Learned estimates of DFT results for real and hypothetical materials:

Fe7SbO8(AsO4) (space group Imma), neutral Va(O), O-rich by ML-r2SCAN+U → ΔEf 3.05 eV
BaPrMn2O6 (space group P4/mmm), neutral Mn vacancy, Mn-rich by ML-r2SCAN+U → ΔEf 5.93 eV
BeTaN2 (space group P63mc), neutral Va(Be), Be-rich by ML-DFT (r2SCAN) → ΔEf 0.41 eV
NaBa7Bi3Te3 (space group R3), neutral Te vacancy, Te-rich by ML-DFT (r2SCAN) → ΔEf 4.51 eV
Gd8Al7MoO24 (space group P-1), neutral O vacancy, O-rich by ML-DFT (r2SCAN) → ΔEf 6.56 eV
ordered AlP0.5As0.5 (space group Pmmn), neutral Va(Al), Al-rich by ML-r2SCAN+rVV10 → ΔEf 3.06 eV
Al17O21N3 (space group Cm), neutral O vacancy, O-rich by ML-r2SCAN+rVV10 → ΔEf 6.73 eV
LaPtAl4 (space group Cmcm), neutral Va(Al), Al-rich by ML-DFT (r2SCAN) → ΔEf 1.44 eV
Sr2B6O11 (space group P21/c), neutral Va(O), O-rich by ML-DFT (r2SCAN) → ΔEf 5.99 eV
HfZr6Sc3Ti2Bi6 (space group Cmc21), neutral Va(Bi), Bi-rich by ML-DFT (r2SCAN) → ΔEf 3.87 eV
CoTi3S6 (space group R-3), neutral Va(S), S-rich by ML-DFT (r2SCAN) → ΔEf 2.88 eV
Fe3Pd (space group P2/m), neutral Fe vacancy, Fe-rich by ML-DFT (r2SCAN) → ΔEf 1.42 eV